{"compound": "rhombohedral Tl2Zr(BO3)2", "space_group": "R-3m, rhombohedral", "method": "ML-r2SCAN+rVV10", "hole mass [m_e]": 1.80}
{"compound": "monoclinic ordered RbLiPS3", "space_group": "C2/m, monoclinic", "method": "ML-r²SCAN", "hole mass [m_e]": 1.76}
{"compound": "orthorhombic AgAlCl4 (silver tetrachloroaluminate)", "space_group": "Pmmn, orthorhombic", "method": "ML-r²SCAN", "hole mass [m_e]": 4.6}
{"compound": "orthorhombic Ni(HF2)2", "space_group": "Fddd, orthorhombic", "method": "ML-r²SCAN", "hole mass [m_e]": 12.0}
{"compound": "tetragonal Rb4US5", "space_group": "I4, tetragonal", "method": "ML-r2SCAN+rVV10", "hole mass [m_e]": 5.9}
{"compound": "trigonal Ni2VRe2SbO14", "space_group": "P3, trigonal", "method": "ML-r2SCAN+U+rVV10", "hole mass [m_e]": 8.2}
{"compound": "tetragonal Ag2CdSiSe4", "space_group": "I-4, tetragonal", "method": "ML-r²SCAN", "hole mass [m_e]": 1.04}
{"compound": "RaHfS3", "space_group": "Pnma", "method": "ML-r2SCAN+rVV10", "hole mass [m_e]": 1.26}
{"compound": "cubic V3B7O13I", "space_group": "F-43c, cubic", "method": "ML-r2SCAN+U", "hole mass [m_e]": 27.7}
{"compound": "orthorhombic Na4Mg3H10", "space_group": "Cmce, orthorhombic", "method": "ML-r²SCAN", "hole mass [m_e]": 1.94}
{"compound": "Li3InBr6", "space_group": "C2/c", "method": "ML-r2SCAN+rVV10", "hole mass [m_e]": 2.43}
{"compound": "Au2SeBr3", "space_group": "P-1", "method": "ML-r2SCAN+rVV10", "hole mass [m_e]": 0.95}
{"compound": "trigonal K3Br2I", "space_group": "P-3m1, trigonal", "method": "ML-r2SCAN+rVV10", "hole mass [m_e]": 2.79}
{"compound": "BaPu3In2Ag3S9", "space_group": "P1", "method": "ML-r²SCAN", "hole mass [m_e]": 2.35}
{"compound": "monoclinic NaV3O8 (sodium trivanadate)", "space_group": "Cm, monoclinic", "method": "ML-r2SCAN+U", "hole mass [m_e]": 4.8}
{"compound": "triclinic Nd2MoTe4O14", "space_group": "P-1, triclinic", "method": "ML-r²SCAN", "hole mass [m_e]": 4.6}
{"compound": "tetragonal MgMn(SnF4)2", "space_group": "I-4m2, tetragonal", "method": "ML-r2SCAN+U", "hole mass [m_e]": 3.3}
{"compound": "InAu2HF11", "space_group": "P21/c", "method": "ML-r2SCAN+rVV10", "hole mass [m_e]": 15.7}
{"compound": "tetragonal Ba2H2BrCl", "space_group": "P4mm, tetragonal", "method": "ML-r²SCAN", "hole mass [m_e]": 1.89}
{"compound": "trigonal RbKPuCl6", "space_group": "P-31c, trigonal", "method": "ML-r2SCAN+rVV10", "hole mass [m_e]": 19.7}
{"compound": "triclinic KAl2SbO6", "space_group": "P1, triclinic", "method": "ML-r²SCAN", "hole mass [m_e]": 6.4}
{"compound": "monoclinic MnN2Br2", "space_group": "C2/m, monoclinic", "method": "ML-r2SCAN+rVV10", "hole mass [m_e]": 3.3}
{"compound": "corundum-type Co4Nb2O9", "method": "ML-r2SCAN+U", "hole mass [m_e]": 10.4}
{"compound": "orthorhombic BaTeF6", "space_group": "Fdd2, orthorhombic", "method": "ML-r²SCAN", "hole mass [m_e]": 9.0}